{"compound": "Cd2CoSr", "space_group": "Cmcm, #63", "method": "ML-DFT (r2SCAN)", "interband ε2 (0.5 eV)": 51}
{"compound": "Na2Li3In3Ga2H30N5", "space_group": "P212121", "method": "ML-r2SCAN+rVV10", "elastic constant (C33) [GPa]": 31}